| Crystal | Space group | Functional | Remark | Result |
|---|---|---|---|---|
| monoclinic Zr₃Zn₂HgH₁₂F₆ | P2/c, no. 13 | ML-r2SCAN+rVV10 | - | me* 1.14 m_0 |
| rhombohedral CaTiWO₆ | R3, no. 146 | ML-DFT (r2SCAN) | - | compression modulus 121 GPa |
| non-crystalline Ga₁₃As₂₅Sb₁₄Te₂₄S₂₄ | - | ML-r2SCAN+D3 | a learned potential made the glass | formation energy -0.17 eV/atom |
| monoclinic FeSbO₃ | P2₁/c, no. 14 | ML-DFT (r2SCAN) | - | estimated energy gap 1.39 eV |